- BaCu5P3 (space group Cmcm): ML-r2SCAN ε$_{2}$ at 1 eV excluding the intraband (Drude) term 15.9
- tetragonal BaSr$_{2}$Eu$_{6}$Re$_{3}$O$_{18}$ (space group I4mm): ML-r2SCAN magnetization 1.028 T
- monoclinic Zr$_{5}$H$_{8}$N$_{4}$O$_{4}$ (space group Cc): ML-r2SCAN+rVV10 elastic constant C$_{44}$ 42.5 GPa
- tetragonal Ca$_{10}$Ir$_{29}$H$_{34}$ (space group P4/mmm): ML-r2SCAN density of states at the Fermi energy 0.347 per eV per atom
- monoclinic Na$_{2}$Sr$_{8}$Fe$_{6}$P$_{4}$O$_{29}$ (space group P2$_{1}$/c): ML-r2SCAN+U shifted to the HSE06 gap optical absorption edge at 10 μm⁻¹ (direct transitions only) 1.83 eV
- tetragonal CaZn$_{3}$Al$_{4}$ (space group P4/mmm): ML-r2SCAN product of resistivity and mean free path 15.1 ×10⁻¹⁶ Ω m²
- LiSrGaP2 (space group P21/c): ML-r2SCAN E 96 GPa
- tetragonal FeAg$_{31}$ (space group I4/mmm): ML-r2SCAN maximum local moment m$_{max}$ 3.29 μ_B
- monoclinic CaGa$_{3}$O$_{5}$ (space group P2$_{1}$/m): ML-r2SCAN+U elastic constant C$_{12}$ 90 GPa
- TiGa6Si4 (space group P-6m2): ML-r2SCAN volume-normalised absorption cross-section of a small spherical particle in water over 700–1350 nm 2.29 μm²/μm³
- orthorhombic BaBi$_{3}$O$_{7}$ (space group C222$_{1}$): ML-r2SCAN magnetic moment 0.001 μB/atom
- trigonal Rb$_{2}$MoC$_{2}$ (space group P$\bar{3}$m1), (21$\bar{3}$0) slab, from the bulk band edges: ML-HSE06 electron affinity 0.87 eV
- rhombohedral Mg$_{2}$Co$_{3}$YS$_{8}$ (space group R$\bar{3}$m): ML-r2SCAN mean-field transition temperature T$_{MF}$ 63 K
- monoclinic MgCuV$_{4}$O$_{12}$ (space group C2): ML-r2SCAN+U estimated smallest direct band-gap energy E$_{g}$,dir 2.00 eV
- tetragonal Mg$_{2}$Ga$_{2}$Zn (space group P4/mbm): ML-r2SCAN mean imaginary part of the interband dielectric function from 800 to 2500 nm 35.1
- hexagonal Cu$_{3}$ScAl$_{2}$O$_{6}$ (space group P6$_{3}$/mcm): ML-r2SCAN with spin–orbit coupling spin splitting of the conduction band 0.0 meV
- BaTaNbO6 (space group R3): ML-r2SCAN zero-point energy 64.3 meV atom⁻¹
- orthorhombic Rb$_{8}$Bi$_{2}$Te (space group Immm): ML-r2SCAN+rVV10 E$_{coh}$ (SOC) 1.82 eV/atom
- AgZn7In4 (space group P-3m1): ML-r2SCAN imaginary part of the dielectric function at 633 nm 21.5
- AgCd2InO4 (space group I-42m): ML-r2SCAN largest phonon band gap 126 1/cm
- triclinic HfSn$_{4}$O$_{10}$ (space group P$\bar{1}$): ML-r2SCAN shifted to the HSE06 gap limiting efficiency of a 0.5-micrometre-thick solar cell based on the direct absorption spectrum 0.2 %
- trigonal B$_{2}$Ti$_{12}$N$_{3}$ (space group P3m1): ML-r2SCAN magnetic moment 0.001 μB/atom
- trigonal FrMg$_{2}$Tl$_{12}$Br$_{17}$Cl (space group P3): ML-r2SCAN+rVV10 F$_{vib}$(1000 K) -625 meV atom⁻¹
- orthorhombic Ag$_{5}$Se$_{2}$Po (space group Imm2): ML-r2SCAN elastic constant C$_{33}$ 70 GPa